# ML estimates for known or invented materials (not first-principles results)

Calculations on Sc4Cd15In2Si2Ge (I4/mcm) with ML-r2SCAN yield an elastic constant (C12) of 48 GPa.
Calculations on Sr6InCr(PrO3)6 (R-3) with ML-r2SCAN+U yield a Debye temperature of the mean phonon frequency of 515 K.